Estimates, from a fitted model

For each compound: ML-estimated band gap [electron-volts]; ML-estimated bulk modulus [gigapascals]; ML-estimated coefficient of thermal conductivity [W/(m K)]
Cs₄ErFe₂AgS₇ 1.4, 29.0, 0.81
Tl₂ReBr₆ 1.9, 19.0, 0.55
LiScSe2 2.2, 47.6, 2.61
TiNi0.25Cu0.75W0.028O3 2.1, 183, 2.78
LiHfAs₃PbS₈ 1.8, 32.6, 0.64
Rb₂Cs₅Sb₂Cl₁₃ 3.3, 14.2, 0.334
Gd₃.₇₂Sc₀.₂₈S₆ 2.3, 83, 1.31
In0.4Al0.69As0.31P0.6 1.9, 72, 7.7
Na₀.₉₅K₀.₀₅H 5.3, 20.5, 4.83
Tc₃S₇Cl₇ 1.4, 19.6, 2.56
Cs2AgBr2F 3.6, 18.4, 0.307
Cu₀.₅Ag₁.₅NaVCl₆ 2.0, 26.1, 0.56
CrBi₁.₈₄P₀.₁₆I₂O₁₁ 2.5, 48.4, 1.04
BFe0.9Ga0.1O3 2.5, 183, 11.1
Al₄Ga₃.₈Si₁₅.₂C₄ 1.2, 109, 9.1
PrInTe3 [Cmcm] 0.69, 40.5, 0.65